formula & space group & system & theory & remark & result \\
\hline
CaMgFe2O5 & Cmcm & (010) surface & ML-r²SCAN+U & - & specific surface energy 1.2 J/m² \\
Pm-3m NbRh3(110) on R3m MoS2(0001) & - & - & ML-r²SCAN+rVV10 & this method failed a lab check & ideal work of separation (W$_{sep}$) 1.9 J/m² \\
LaBi3PtB & P6/mmm & - & ML-r2SCAN & - & plasma frequency 3.7 eV \\
Mg$_{48}$N$_{12}$H$_{40}$ glass (ρ = 1.966 g/cm³) & - & - & ML-r²SCAN+rVV10 & a learned potential made the glass & energy of formation -0.4 eV atom⁻¹ \\
orthorhombic Pd$_{3}$SbS$_{5}$ & P2$_{1}$2$_{1}$2$_{1}$, No. 19 & - & ML-r2SCAN & - & estimated band gap E$_{g}$ 0.0 eV \\
Ga$_{8}$Si$_{8}$Te$_{64}$Se$_{20}$ glass & - & - & ML-r²SCAN+D3 & a learned potential made the glass & estimated E$_{g}$ (without band tails) 1.0 eV \\
amorphous Si69Ta31 oxide & - & - & ML-r2SCAN & a learned potential made the glass & estimated band gap including tail states 4.2 eV \\
Zr & P63/mmc & dilute Ga solute & ML-r2SCAN & - & solution energy relative to the elemental solute -0.9 eV \\
hexagonal WN(10$\bar{1}$0) on cubic BaF$_{2}$(111) & - & - & ML-r²SCAN+rVV10 with HSE06 band edges & this method failed a lab check & Schottky barrier Φ$_{n}$ 3.4 eV \\
(100) triclinic MnFeCuHgO$_{7}$ surface & P1, No. 1 & - & ML-r²SCAN+rVV10 & - & work function φ 6.4 eV \\
In$_{x}$Ga$_{1-x}$N (x = 0.3125)/In$_{x}$Al$_{1-x}$N (x = 0.0625) on GaN(0001) & - & - & ML-HSE06+SOC & this method failed a lab check & barrier height for electrons going from In$_{0.3125}$Ga$_{0.6875}$N to In$_{0.0625}$Al$_{0.9375}$N 1.7 eV \\
Ba3AuP & Pm-3m & (100) surface & ML-RPBE & - & adsorption energy of atomic oxygen at the GGA-RPBE level -2.0 eV \\
AlAs0.5P0.5/Al0.5Ga0.5As0.5P0.4375Sb0.0625 on Si0.5Ge0.5(001) & - & - & ML-HSE06+SOC & this method failed a lab check & barrier height for electrons going from AlAs$_{0.5}$P$_{0.5}$ to Al$_{0.5}$Ga$_{0.5}$As$_{0.5}$P$_{0.4375}$Sb$_{0.0625}$ 0.3 eV \\
bcc chromium & - & dilute Zn solute & ML-r2SCAN & - & solution energy relative to the elemental solute 0.5 eV \\
70.1Al$_{2}$O$_{3}$·16.8Ta$_{2}$O$_{5}$·13.1GeO$_{2}$ glass & - & - & ML-r2SCAN & a learned potential made the glass & ε$_{s}$ 10 \\
orthorhombic Al$_{2}$ZrN$_{3}$ & Immm, No. 71 & - & ML-r2SCAN & - & ρ(300 K) 26 uOhm cm \\
(011) triclinic HfZr$_{4}$C$_{4}$ surface & P$\bar{1}$, No. 2 & - & ML-r2SCAN & - & work function φ 3.1 eV \\
Fm-3m SrCl2(111) on Pm-3m SrZrO3(100) & - & - & ML-r²SCAN+rVV10 with HSE06 band edges & - & barrier height for holes going from SrCl$_{2}$ to SrZrO$_{3}$ -1.0 eV \\
C12H24N3O12Sm & R3 & - & ML-r2SCAN & - & mean linear CTE at room temperature 18 ×10⁻⁶ K⁻¹ \\
LaCuTe2N4 & Cmcm & at 300 K & ML-r2SCAN & - & k$_{L}$ (no isotope scattering) 2.6 W m⁻¹ K⁻¹ \\
Sr$_{x}$Pb$_{1-x}$HfO$_{3}$ (x = 0.5)/PbSn$_{x}$Ti$_{1-x}$O$_{3}$ (x = 0.75) on La$_{0.5}$Bi$_{0.5}$In$_{0.5}$Lu$_{0.5}$O$_{3}$(001) & - & - & an ML model of a dielectric-dependent hybrid+SOC & this method failed a lab check & barrier height for electrons going from Sr$_{0.5}$Pb$_{0.5}$HfO$_{3}$ to PbSn$_{0.75}$Ti$_{0.25}$O$_{3}$ -1.2 eV \\
amorphous In71Mg12B12Ga5 oxide & - & - & ML-r²SCAN+rVV10 & a learned potential made the glass & density 6.1 g cm⁻³ \\
La5Ni2Ga & I4/mcm & (112) surface & ML-r2SCAN & - & work function φ 2.6 eV \\
rhombohedral Re$_{2}$Si$_{3}$Te$_{3}$ & R$\bar{3}$, No. 148 & - & ML-HSEsol & without LO-TO splitting & highest optical phonon frequency at Γ 466 1/cm \\